Estimated by a model fitted to DFT

Within ML-r2SCAN+rVV10, Ni(001) on TaN(110) (rock salt structure) (remark: this method has passed no lab check, and failed one on pairs that react) is found to have a work of separation of 4.03 J/m². TiSi₂ (010) (Cmcm)/Sb₂Te₂Se (0001) was studied in ML-r2SCAN+rVV10 (remark: this method failed a lab check: work of separation), where its work of separation equals 1.19 J/m². TiTc (111)/Cu (110) was studied in ML-r2SCAN+rVV10, where its work of separation equals 3.9 J/m². Li₂S (111)/YCuS₂ (001) was studied in ML-r2SCAN+rVV10, where its work of separation equals 0.54 J/m². R-3m Al4C3(0001) on Pnma LaFeO3(110) was studied in ML-r2SCAN+rVV10, where its work of separation equals 1.39 J/m². Fe (110)/CoB (110) was studied in ML-r2SCAN+rVV10, where its work of separation equals 4.58 J/m². NiB (111)/Ni₃Sn₄ (001) was studied in ML-r2SCAN+rVV10, where its work of separation equals 2.35 J/m². Tl(0001) on BiOCl(001) (matlockite structure) was studied in ML-r2SCAN+rVV10 (remark: this method failed a lab check: a work of adhesion's change between two substrates), where its work of separation equals 0.42 J/m². Ag (110)/ZnGeAs₂ (101) was studied in ML-r2SCAN+rVV10 (remark: this method failed a lab check: work of separation), where its work of separation equals 1.08 J/m². Within ML-r2SCAN+rVV10, NbP (103)/WB (001) is found to have a work of separation of 2.71 J/m². K (110)/Mg₂Ge (110) was studied in ML-r2SCAN+rVV10 (remark: this method failed a lab check: work of separation), where its work of separation equals 0.69 J/m². Within ML-r2SCAN+rVV10, LaH₂ (110)/InGaAs₂ (100) [zincblende (110)] (remark: this method failed a lab check: work of separation) is found to have a work of separation of 1.96 J/m².